MgH4Se2Cl2 [Cmm2] | ML-r²SCAN+rVV10 | electron effective mass: 0.53 m_e
InP3S6 [Cmc21] | ML-r²SCAN+rVV10 | electron effective mass: 1.18 m_e
Tl2AgUBr8 [P2/m] | ML-r²SCAN+U | electron effective mass: 10.8 m_e
BaCoO3 [C2/m] | ML-DFT (r2SCAN) | electron effective mass: 10.7 m_e
In7RhPdO8 [P-1] | ML-DFT (r2SCAN) | electron effective mass: 0.219 m_e
La2HfO2Se3 [Pc] | ML-DFT (r2SCAN) | electron effective mass: 0.98 m_e
Rb4NaLi3Mn4Se8 [P-1] | ML-r²SCAN+rVV10 | electron effective mass: 2.19 m_e
C13H12N4O2S2 [P-1] | ML-r²SCAN+rVV10 | electron effective mass: 6.4 m_e
Rb5I3Br2 [C2/m] | ML-r²SCAN+rVV10 | electron effective mass: 0.37 m_e
Cs2KNa3Si6O15 [Pna21] | ML-DFT (r2SCAN) | electron effective mass: 0.49 m_e
Ca2Sc2(B2O5)(BO3)2 [C2/c] | ML-DFT (r2SCAN) | electron effective mass: 4.2 m_e
C2H5Cd2N5O8S2 [P-1] | ML-r²SCAN+rVV10 | electron effective mass: 0.80 m_e
HfPo7O16 [I41/amd] | ML-DFT (r2SCAN) | electron effective mass: 0.84 m_e
PdSr2F8 [P21/c] | ML-DFT (r2SCAN) | electron effective mass: 11.3 m_e
MoSeI [F-43m] | ML-DFT (r2SCAN) | electron effective mass: 0.80 m_e
Ga2Si2P4Os [Pnma] | ML-r²SCAN+rVV10 | electron effective mass: 0.44 m_e
Na6Y2UN6 [P-31m] | ML-DFT (r2SCAN) | electron effective mass: 4.1 m_e
InIBr [C2] | ML-r²SCAN+rVV10 | electron effective mass: 0.77 m_e
BaRaEu4Cu2O10 [Cm] | ML-DFT (r2SCAN) | electron effective mass: 16.2 m_e
CsSc3O5 [Pmmm] | ML-DFT (r2SCAN) | electron effective mass: 1.14 m_e
LiBa2Fe2As3 [C2/c] | ML-DFT (r2SCAN) | electron effective mass: 1.58 m_e
C13H9BrN2O4 [P-1] | ML-r²SCAN+rVV10 | electron effective mass: 8.1 m_e
K5NaAs2 [P63/mmc] | ML-r²SCAN+rVV10 | electron effective mass: 0.172 m_e
Er(ClO4)3·H2O [P-1] | ML-DFT (r2SCAN) | electron effective mass: 3.1 m_e